P212121 As2O5(100) covered by I4/mmm ZrAl3(101), fit 2
functional: ML-r2SCAN+rVV10 with HSE06 band edges
remark: this method failed a lab check
φ_Bn: -0.16 eV

interface of In0.875Ga0.125As0.4375P0.5625 with Ga0.625In0.375As (substrate: InP(110))
functional: ML-HSE06 + SOC
remark: this method failed a lab check
band offset CBM(In0.375Ga0.625As) − CBM(In0.875Ga0.125As0.4375P0.5625): -0.17 eV

Li4Pd2Sn in P1
functional: ML-r2SCAN+rVV10
formation energy: -0.46 eV/atom

cubic NaCdN in #216
functional: ML-r2SCAN meta-GGA
remark: without LO-TO splitting
highest-frequency Γ mode without LO–TO splitting: 412 cm^-1

monoclinic NaNbIn4Ir2O13 in #4
functional: ML-r2SCAN meta-GGA
formation energy: -1.75 eV/atom

tetragonal LaSc4Al4 in #137
functional: ML-r2SCAN meta-GGA
ω_p: 2.11 eV

interface of β-AlGa0.75In0.25O3 with β-Ga2O3 (substrate: β-AlIn0.5Ga0.5O3(010))
functional: an ML model of a dielectric-dependent hybrid + SOC
remark: this method failed a lab check
band offset CBM(β-Ga2O3) − CBM(β-AlIn0.25Ga0.75O3): -0.61 eV

interface of Al0.875Ga0.125As0.9375Sb0.0625 with Ga0.25In0.75As (substrate: InP(110))
functional: ML-HSE06 + SOC
remark: this method failed a lab check
band offset CBM(In0.75Ga0.25As) − CBM(Al0.875Ga0.125As0.9375Sb0.0625): -0.83 eV

LiCr2Pd3 in P2/m
functional: ML-r2SCAN meta-GGA
formation energy: -0.24 eV/atom

trigonal Sr6Mg2In24Ga32Ru3 in #156
functional: ML-r2SCAN, quasi-harmonic to first order
average linear CTE at room temperature (r2SCAN): 16.9 10⁻⁶/K

TmNbO4 in P3
functional: ML-r2SCAN meta-GGA
high-frequency dielectric constant ε_∞ (r2SCAN): 4.70

triclinic AlSi2Zn9 in #2
functional: ML-r2SCAN meta-GGA
shear modulus μ: 28.5 GPa

monoclinic C2H2N8S3Mn in #15
functional: ML-r2SCAN+rVV10
remark: without LO-TO splitting
highest-frequency Γ mode without LO–TO splitting: 3524 cm^-1

orthorhombic AlWNiPt3 in #25, neutral missing nickel atom, Ni-rich chemical potentials
functional: ML-r2SCAN meta-GGA
formation energy E_f: 1.30 eV

InSiSe3 in P-31m, neutral Se vacancy, Se-rich
functional: ML-r2SCAN+rVV10
formation energy E_f: 2.38 eV

largely disordered BeRh on top of a-Al2O3, with 7 O/nm² at the interface
functional: ML-r2SCAN meta-GGA
remark: a learned potential made the glass; this method failed a lab check
gate electrode EWF: 4.95 eV